Estimates for ideal, clean interfaces

* cubic HfN (100)/cubic CoSi (110) interface: ML-r2SCAN+rVV10 work of separation (WoS) 2.38 J m-2
* Im-3m W(110) on I4/mmm Ba2SnO4(001): ML-r2SCAN+rVV10 (remark: this method failed a lab check: work of separation) work of separation (WoS) 1.03 J m-2
* cubic SrPd2 (111)/cubic ZrRh3 (110) interface: ML-r2SCAN+rVV10 work of separation (WoS) 2.4 J m-2
* cubic Pd3Sn (111)/rhombohedral SnSb2Te4 (0001) interface: ML-r2SCAN+rVV10 (remark: this method failed a lab check: work of separation) work of separation (WoS) 1.06 J m-2
* cubic LaPt2 (110)/cubic Laves phase YRh2 (110) interface: ML-r2SCAN+rVV10 work of separation (WoS) 4.08 J m-2
* R-3m CuAlO2(01-12) on Pnma LaInO3(001): ML-r2SCAN+rVV10 work of separation (WoS) 1.67 J m-2
* hexagonal Nb3S4 (11-20)/tetragonal Nb21S8 (100) interface: ML-r2SCAN+rVV10 work of separation (WoS) 2.23 J m-2
* fcc Cu (110)/FeB-type ZrGe (010) interface: ML-r2SCAN+rVV10 work of separation (WoS) 2.78 J m-2
* orthorhombic TiSi (001)/hexagonal NdGa2 (0001) interface: ML-r2SCAN+rVV10 work of separation (WoS) 2.58 J m-2
* cubic Pd13Te3 (100)/tetragonal Bi2OS2 (001) interface: ML-r2SCAN+rVV10 (remark: this method failed a lab check: work of separation) work of separation (WoS) 1.21 J m-2
* hexagonal YSF (10-10)/B3 BeTe (110) interface: ML-r2SCAN+rVV10 work of separation (WoS) 0.7 J m-2
* cubic HfW2 (100)/hexagonal WB2 (0001) interface: ML-r2SCAN+rVV10 work of separation (WoS) 5.48 J m-2